Estimated by a model fitted to DFT

Formula  Symmetry  System  Theory  Remark  Charge-state transition level (3+/2+) referenced to the VBM [eV]
3C-SiC  F-43m  nitrogen replacing silicon paired with iron at an interstitial site (N_Si–Feᵢ)  estimated HSE06 hybrid DFT  shallow levels aren't counted  0.06